All values below are estimates from a machine-learned model of what the named method would give, not calculations or measurements. Some random noise has been added.

The ML-predicted HSE06 number for the defect-pair binding energy of GeO2 (P3121) containing a single Mo interstitial and the C interstitial as nearest neighbours (remark: all defects neutral) is 3.69 eV.
With exchange and correlation described by ML-predicted r2SCAN, the segregation energy per atom (most stable interface position minus a position inside the semiconductor) for Sb on the Si sublattice at the junction of LaRh2 and SiGe(001) (remark: an idealized interface) is about -1.2 eV.
For reference, the ML-predicted HSE06 pair stabilization energy (energy saved by combining two neutral defects into a neutral complex) for the first-neighbour pair formed by a single Ag atom replacing Zn and interstitial Co in ZnO (P63mc) is 3.4 eV.
With ML-predicted HSE06, the defect-pair binding energy for the 1NN complex of the Mn_i defect with an interstitial Cr atom in Al2O3 (C2/m) (remark: all defects neutral) is about 2.16 eV.
According to ML-predicted HSE06, the neutral-pair binding energy (positive when the pair is more stable than its separate neutral parts) for Li substituting for Ge with Ru substituting for Ge as its nearest neighbour in Ge (Fd-3m) equals 1.8 eV.
System: a pair of adjacent defects in In0.5Ga0.5As, with In and Ga in alternate (001) planes (the real alloy is mostly random) comprising a single Fe interstitial and Ti at an interstitial site (remark: all defects neutral); functional: ML-predicted HSE06; defect-defect binding energy: 1.5 eV.
[ML-predicted r2SCAN+rVV10] The impurity-modified work of separation for Bi(0001)/MoO2(-101) (tugarinovite structure) with 13.3 atoms/nm² of F between film and substrate (remark: this method has passed no lab check, and failed one on pairs that react) is 0.73 J/m2.
Next is Ge on the Si sublattice and the Te_O substitutional defect on neighbouring sites in orthorhombic Si2N2O, where ML-predicted HSE06 puts the binding energy (neutral pair relative to its separate neutral parts, positive if bound) at 1.0 eV.
For an overlayer of Ta(110) on BaO-ended cubic perovskite-type BaTiO3(001) with a sheet density of 8.4e14 S atoms per cm² at the buried interface (remark: this method failed a lab check: a work of adhesion's change between two substrates), we find the ML-predicted r2SCAN+rVV10 relaxed work of separation (impurity left on the energetically preferred surface) to be about 1.2 J/m2.
